Provenance: each value below was estimated by a machine-learned model emulating the named method, and none was calculated or measured. Some random noise has been added.

The surrogate DFT (r2SCAN) segregation energy (negative when the best interface site is more stable than a site inside the semiconductor) for an interface between Pt2Si and Si(111) containing the Zn_Si substitutional defect (remark: an idealized interface) is -0.7 eV.
Entry for the Fe_Si–Fe_Ge pair in zinc-blende SiGe (ordered mixed crystal): surrogate hybrid DFT (HSE06) binding energy of the complex for neutral defects (positive = bound) = 1.1 eV.
Surrogate hybrid DFT (HSE06) pairing energy for neutral defects (isolated defects minus complex) for a Sc-for-Zn substitution paired with interstitial Ag in cubic zinc selenide: 0.8 eV.
Surrogate hybrid DFT (HSE06) predicts the complex binding energy (neutral defects, > 0 is attractive) for Si_Sr–Pt_Sr in tetragonal TiSrO₃ to be 0.47 eV.
Surrogate DFT (r2SCAN) separation energy per unit area (after relaxation, impurity kept on the side that minimizes the energy) for a layer of TiN(001) on a substrate of PtSi(111) (MnP structure) with Cr at an areal density of 4.5 nm^-2 sandwiched between them (remark: not checked against measurements): 1.90 J m-2.
What does surrogate DFT (r2SCAN) give for the segregation energy (best interface site versus semiconductor bulk, negative values favour pile-up) of the HfO2/Ge(001) interface with one Zn atom in place of a host Ge atom (remark: an idealized interface; a learned potential made the glass)? about -0.30 eV.
Next is Al(111) on MoO2(010) (tugarinovite structure) with a sheet density of 1.4e15 O atoms per cm² between them (remark: not checked against measurements), where surrogate DFT (r2SCAN) puts the interfacial work of separation at 2.4 J m-2.
The surrogate DFT (r2SCAN) prediction for the work of separation after relaxation of a film of Sb(0001) on TaN-terminated TaN(11-21) (ε-TaN structure) with 1.3e15 H atoms per square centimetre at the interface (remark: not checked against measurements) is 0.2 J m-2.
Modelling Ba on Si's site next to Br on N's site in beta-Si3N4 (P63/m) with surrogate hybrid DFT (HSE06), one finds that the Eb (> 0 is attractive) for neutral pair from neutral constituents is 7.71 eV.
We consider Ga2O3(0001) (corundum structure) covered first with B at 6.2 atoms per nm² and then with Ni(111) (remark: not checked against measurements), for which the surrogate DFT (r2SCAN) relaxed work of separation is 3.3 J m-2.
The surrogate DFT (r2SCAN) data give the best-site segregation energy (interface minus semiconductor interior) for an interstitial Au atom where Al2Mg2O5 meets Si(001) (remark: an idealized interface; a learned potential made the glass) as about -2.12 eV.
For a single Ag interstitial at the interface of Al0.7Ca0.3O1.35 on SiGe3(001) (remark: an idealized interface; a learned potential made the glass), surrogate DFT (r2SCAN) gives the interface segregation energy (referenced to the dopant inside the semiconductor, negative if the best interface site attracts it) as -1.4 eV.
For the relaxed work of separation (cost per unit area of detaching the film, with the impurity on the more favourable face) of the Be(0001)/Nb-terminated NbB2(0001) (aluminium diboride structure) junction incorporating Cl impurities at 3.4e14 cm⁻² (remark: not checked against measurements), surrogate DFT (r2SCAN) yields 0.5 J m-2.
Surrogate hybrid DFT (HSE06) | Sb on Ge's site next to interstitial W in zinc-blende SiGe (F-43m, an ordered alloy) | binding energy (positive if they attract) (between neutral defects) | 0.1 eV
The entry for Ni2Si on SiGe(110) with an extra vanadium atom between lattice sites at the interface (remark: an idealized interface) records the surrogate DFT (r2SCAN) interface segregation energy (referenced to the dopant inside the semiconductor, negative if the best interface site attracts it) as -2.01 eV.
The relaxed work of separation (impurity left on the energetically preferred surface) that surrogate r²SCAN+rVV10 assigns to the NiAl(110)/MgF2(110) (rutile structure) boundary decorated with N at a dose of 1.0e15 cm^-2 (remark: this method failed a lab check: a work of adhesion's change between two substrates) is 0.4 J m-2.
Next is Ag(001) deposited over 3/4 ML of C on Ga2O3(100) (β-gallia structure) (remark: this method failed a lab check: a work of adhesion's change between two substrates), where surrogate r²SCAN+rVV10 puts the impurity-modified work of separation at about 0.4 J m-2.
